Machine-learning estimates, not calculations

ZnO [P63mc], In_Zn–V_Zn complex in the -1 charge state, wurtzite by surrogate r2SCAN -> kinetic barrier to long-range diffusion 1.21 eV
bixbyite In2O3, Pd interstitial in charge state +4 by ML-estimated r2SCAN -> migration energy 1.73 eV
hexagonal lanthanum oxide, interstitial vanadium diffusion, 1+ charge state by ML-predicted HSE06 hybrid DFT -> migration barrier 1.27 eV
InP, +2 state of interstitially diffusing Ni, zinc-blende by surrogate r2SCAN -> migration barrier 0.92 eV
SiGe, ordered as zinc blende (the real alloy is random), Al interstitial, q = +3 by ML-estimated HSE06 -> long-range migration barrier 0.97 eV
zinc-blende AlAs, Si in interstitial configuration with charge -1 by ML-estimated r2SCAN -> migration barrier 0.9 eV
MoS2 [P63/mmc], Ta on interstitial sites in the +2 charge state, bulk 2H by ML-HSE06 -> migration barrier 1.53 eV
SiC [F-43m], Cl atom at an interstitial site in charge state +3, 3C by surrogate r2SCAN -> energy barrier for diffusion (excluding formation) 2.59 eV